* La0.5Bi0.5InO3/La0.5Bi0.5In0.5Y0.5O3 heterostructure (substrate: BaHf0.25Ge0.75O3(001)): an ML model of a dielectric-dependent hybrid + SOC (remark: this method failed a lab check) conduction band step from the first layer to the second layer 0.2 eV
* monolayer GeS on Pb(110): ML-r2SCAN+rVV10 energy per unit area to separate the interface into unrelaxed slabs 0.5 J/m²